In2MgYZn (Pmmm) by ML-r2SCAN => product of bulk resistivity and mean free path (ρ0λ) along the optimal axis 15.0 ×10⁻¹⁶ Ω m²
As3MgPd4Sm2 (I-4m2) by ML-r2SCAN => volume-normalised absorption cross-section of a small spherical particle in water over 400–700 nm 16.4 μm²/μm³
Cu2MgO4 (I41/amd) by ML-r2SCAN+U => 13 component of the elastic stiffness tensor in Voigt notation 53 GPa
N3Ti4Y2Zn3 (C2/c) by ML-r2SCAN => vibrational zero-point energy 50.9 meV atom⁻¹